Estimated by a model fitted to DFT

Compound & Space group & Case & Method & Result \\
\hline
silicon & - & Zn substitutional paired with a N interstitial defect & ML-hybrid DFT (HSE06) & binding energy for (Zn_Si–N_i)× from Zn_Si′ + N_i• (> 0 is attractive) 1.55 eV \\
hafnium dioxide & Pca21, no. 29 & Hf-site Fe paired with a vacant O site & ML-predicted hybrid DFT (HSE06) & binding energy for (Fe_Hf–Va_O)× from Fe_Hf′′ + Va_O•• (> 0 is attractive) 1.73 eV \\
rhombohedral lanthanum aluminum oxide & R-3c, no. 167 & Al-site Nb paired with La-site P & estimated hybrid DFT (HSE06) & binding energy for (Nb_Al–P_La)× from Nb_Al• + P_La′ (> 0 is attractive) 1.34 eV \\
germanium & - & Ga substitutional paired with an O substitutional & ML-predicted hybrid DFT (HSE06) & binding energy for (Ga_Ge–O_Ge)′ from Ga_Ge′ + O_Ge× (> 0 is attractive) 0.73 eV \\
diamond (carbon) & - & Te substitutional paired with a Ni interstitial defect & ML-estimated hybrid DFT (HSE06) & binding energy for (Te_C–Ni_i)′ from Te_C× + Ni_i′ (> 0 is attractive) 2.24 eV \\
bixbyite indium sesquioxide & Ia-3, no. 206 & In-site Ga paired with O-site Si & ML-predicted hybrid DFT (HSE06) & binding energy for neutral pair from neutral constituents (> 0 is attractive) 0.93 eV \\
indium(III) phosphide & - & In-site Cu paired with In-site Zn & ML-hybrid DFT (HSE06) & binding energy for (Cu_In–Zn_In)′ from Cu_In× + Zn_In′ (> 0 is attractive) 0.13 eV \\
zircon-type ZrSiO4 & - & O-site Cl paired with Zr-site Ti & surrogate hybrid DFT (HSE06) & binding energy for Fermi level in the middle of the gap (> 0 is attractive) 0.5 eV \\
IGZO & P2/m, no. 10 & Zn-site B paired with the O self-interstitial, alloy in an ordered configuration & surrogate hybrid DFT (HSE06) & binding energy for (B_Zn–O_i)• from B_Zn• + O_i× (> 0 is attractive) 0.57 eV \\
boron nitride & F-43m, no. 216 & B-site Zn paired with a H interstitial defect & ML-predicted hybrid DFT (HSE06) & binding energy for Fermi level in the middle of the gap (> 0 is attractive) 1.89 eV \\
theta-aluminium oxide & - & O-site I paired with O-site I & ML-estimated hybrid DFT (HSE06) & binding energy for (I_O–I_O)× from I_O′ + I_O• (> 0 is attractive) 1.33 eV \\
4H-silicon carbide & P63mc, no. 186 & C-site B paired with C-site Mn & ML-hybrid DFT (HSE06) & binding energy for Fermi level in the middle of the gap (> 0 is attractive) 0.84 eV \\
gallium(III) nitride & - & Ga-site B paired with Ga-site Ta & ML-hybrid DFT (HSE06) & binding energy for (B_Ga–Ta_Ga)× from B_Ga× + Ta_Ga× (> 0 is attractive) 0.34 eV \\
Si2N2O & Cmc21 & interstitial Cu next to interstitial Mn & estimated hybrid DFT (HSE06) & binding energy for Fermi level at the valence band maximum (> 0 is attractive) -1.94 eV \\
CuAu-type InGaAs2 & - & As-site Cl paired with In-site Ge, alloy in an ordered configuration & surrogate hybrid DFT (HSE06) & binding energy for (Cl_As–Ge_In)• from Cl_As× + Ge_In• (> 0 is attractive) 0.38 eV \\
hexagonal La2O3 & P-3m1 & P on La's site next to interstitial F & estimated hybrid DFT (HSE06) & binding energy for (P_La–F_i)′ from P_La× + F_i′ (> 0 is attractive) 0.57 eV \\
C-type yttrium(III) oxide & - & Y-site P paired with Y-site Sn & surrogate hybrid DFT (HSE06) & binding energy for (P_Y–Sn_Y)••• from P_Y•• + Sn_Y• (> 0 is attractive) 0.25 eV \\
zinc-blende AlAs & F-43m & Se on As's site next to interstitial Li & ML-hybrid DFT (HSE06) & binding energy for neutral pair from neutral constituents (> 0 is attractive) 0.02 eV \\
β-gallia & - & Ga-site Ta paired with a C interstitial defect & surrogate hybrid DFT (HSE06) & binding energy for (Ta_Ga–C_i)•• from Ta_Ga• + C_i• (> 0 is attractive) 0.21 eV \\
monoclinic ZrO2 & P21/c & Li on Zr's site next to interstitial F & ML-predicted hybrid DFT (HSE06) & binding energy for (Li_Zr–F_i)′′ from Li_Zr′ + F_i′ (> 0 is attractive) 1.41 eV \\
zinc-blende CdTe & F-43m & Br on Te's site next to Ga on Cd's site & estimated hybrid DFT (HSE06) & binding energy for (Br_Te–Ga_Cd)•• from Br_Te• + Ga_Cd• (> 0 is attractive) -0.32 eV \\
HZO & Pc, no. 7 & Hf-site Sc paired with a Cr interstitial defect, alloy in an ordered configuration & ML-estimated hybrid DFT (HSE06) & binding energy for (Sc_Hf–Cr_i)••• from Sc_Hf′ + Cr_i•••• (> 0 is attractive) 1.24 eV \\
gallium(III) arsenide & - & Ga-site Al paired with Ga-site B & ML-estimated hybrid DFT (HSE06) & binding energy for (Al_Ga–B_Ga)× from Al_Ga× + B_Ga× (> 0 is attractive) -0.02 eV \\
gallium antimonide & - & Sb-site O paired with a H interstitial defect & ML-hybrid DFT (HSE06) & binding energy for Fermi level at the valence band maximum (> 0 is attractive) 0.94 eV \\
tungstenite (tungsten disulphide) & P63/mmc, no. 194 & W-site Ge paired with W-site Mg & ML-predicted hybrid DFT (HSE06) & binding energy for (Ge_W–Mg_W)′′′ from Ge_W′ + Mg_W′′ (> 0 is attractive) -0.5 eV \\
alpha-stannous oxide & - & Sn-site Ga paired with Sn-site Ge & estimated hybrid DFT (HSE06) & binding energy for (Ga_Sn–Ge_Sn)× from Ga_Sn× + Ge_Sn× (> 0 is attractive) 0.02 eV \\
2H-molybdenum(IV) sulfide & P63/mmc, no. 194 & Mo-site Ca paired with Mo-site Sc & ML-predicted hybrid DFT (HSE06) & binding energy for Fermi level at the valence band maximum (> 0 is attractive) 0.94 eV \\
tetragonal strontium titanium oxide & - & Sr-site La paired with Ti-site Si & estimated hybrid DFT (HSE06) & binding energy for Fermi level at the conduction band minimum (> 0 is attractive) -0.14 eV \\
zinc-blende ZnSe & F-43m & C on Zn's site next to interstitial Ni & estimated hybrid DFT (HSE06) & binding energy for neutral pair from neutral constituents (> 0 is attractive) 1.03 eV \\
c-boron arsenide & - & As-site F paired with a vacant As site & ML-hybrid DFT (HSE06) & binding energy for (F_As–Va_As)• from F_As• + Va_As× (> 0 is attractive) 1.37 eV \\
zinc(II) oxide & - & Zn-site Al paired with O-site Se & ML-predicted hybrid DFT (HSE06) & binding energy for (Al_Zn–Se_O)• from Al_Zn• + Se_O× (> 0 is attractive) -0.19 eV \\
alpha-quartz silicon dioxide & P3221, no. 154 & Si-site Li paired with Si-site Mg & surrogate hybrid DFT (HSE06) & binding energy for (Li_Si–Mg_Si)• from Li_Si• + Mg_Si× (> 0 is attractive) 3.84 eV \\